Formula & Symmetry & Functional & Result \\
\hline
Li2HgNpCl8 & #2 & ML-r2SCAN+rVV10 & hole mass 10 m_e \\
Fe2TeAs2S & #4 & ML-HSE06 with spin-orbit coupling where it matters, averaged at 300 K, over all directions & mean hole mass in HSE06 2.0 mₑ \\
K2SiN2 & #72 & ML-r2SCAN+rVV10 & hole mass 1.6 m_e \\
Sr5SbN4Cl2 & Amm2 & ML-r2SCAN & hole mass 4 m_e \\